Rough figures, taken from calculations and perturbed at random

4H-SiC, Ga-on-Si substitution next to the P-on-C substitution / approximate HSE06 (remark: at or just beyond a band edge in HSE06) / +1/0 charge-state transition energy above the VBM: 0.56 eV
baddeleyite-type HfO2, 1NN complex of substitutional Nb on the Hf site with the O vacancy / approximate HSE06 / binding energy associated with Nb_Hf(0) + v_O(0) → Nb_Hf–v_O(0): 0.45 eV
2H-MoS2, empty S lattice site as a nearest neighbour of the Mo monovacancy / approximate HSE06 (remark: a lower state of v_Mo–v_S(-1) may be missing) / transition level for 0/-1 relative to the VBM: 0.38 eV
Al2O3, +2 state of Be on interstitial sites, corundum / approximate r2SCAN / diffusion barrier (in all three dimensions): 1.36 eV